Rough figures, taken from calculations and perturbed at random.

The approximate r2SCAN meta-GGA value of the migration barrier (in all three dimensions) for diffusion of fluorine-site oxygen via fluorine vacancies in orthorhombic YF3 (Pnma, charge state 0) is 0.07 eV.
For Ag migration by the interstitial mechanism in C (Fd-3m, diamond-cubic, charge +1), the approximate HSE06 hybrid DFT migration barrier (in all three dimensions) is 3.7 eV.
For Ca migration by the vacancy mechanism in GaP (F-43m, zinc-blende, on Ga's site, paired with a vacancy of Ga, charge -4) (remark: The guest and the vacancy have formal charges of one sign, so they may repel, and be kept together only by the definition; The r2SCAN search in 216 sites also met a path whose top is at only about 1.9 eV), we find the approximate HSE06 hybrid DFT migration barrier (in all three dimensions) to be about 2.2 eV.
This section concerns diffusion of gallium-site zinc via gallium vacancies in GaAs (charge state -4) (remark: The guest and the vacancy have formal charges of one sign, so they may repel, and be kept together only by the definition), whose migration barrier (in all three dimensions) in approximate r2SCAN meta-GGA is about 1.68 eV.
For a system consisting of diffusion of nitrogen-site oxygen via nitrogen vacancies in AlN (charge state +2) (remark: The guest and the vacancy have formal charges of one sign, so they may repel, and be kept together only by the definition), the approximate HSE06 hybrid DFT migration barrier (within the (0 0 1) plane) is 5.19 eV.
Property: migration barrier (within the (0 0 1) plane); system: boron interstitial migration in tetragonal ZrO2 (P42/nmc, charge state +3) (remark: With this defect the whole of the smaller supercell can distort from the tetragonal structure, and fall in r2SCAN by 0.2 eV); approximate r2SCAN meta-GGA value: about 1.24 eV.
System: Ag migration by the interstitial mechanism in ZnSe (F-43m, zinc-blende, charge +1); functional: approximate HSE06 hybrid DFT; migration barrier (in all three dimensions): about 0.61 eV.
